Estimated by a model fitted to DFT

Y2C (0001) (R-3m)/TbHg (110) (Pm-3m) interface
functional: estimated r2SCAN+rVV10
ideal work of separation: 2.05 J m-2

TiB2 (0001) (P6/mmm)/CdZnTe2 (100) (P-4m2) [zincblende (110)] interface
functional: estimated r2SCAN+rVV10
remark: this method failed a lab check: work of separation
ideal work of separation: 2.47 J m-2

Rh (100) (Fm-3m)/Co2B (211) (I4/mcm) interface
functional: estimated r2SCAN+rVV10
ideal work of separation: 4.94 J m-2

Sn (100)/ZnTiO3 (10−14)
functional: estimated r2SCAN+rVV10
remark: this method failed a lab check: a work of adhesion's change between two substrates
ideal work of separation: 0.53 J m-2

Fdd2 TiP2S6(100) on Pnma LaInO3(110)
functional: estimated r2SCAN+rVV10
ideal work of separation: 0.81 J m-2

Rh (110) (Fm-3m)/Ta2GaC (0001) (P6_3/mmc) interface
functional: estimated r2SCAN+rVV10
ideal work of separation: 6.19 J m-2

Nb3Au (100) (Pm-3n)/BaZnOS (010) (Cmcm) interface
functional: estimated r2SCAN+rVV10
remark: this method failed a lab check: work of separation
ideal work of separation: 1.22 J m-2

P63/mmc La(0001) on Fm-3m KBr(110)
functional: estimated r2SCAN+rVV10
remark: this method failed a lab check: work of separation
ideal work of separation: 0.5 J m-2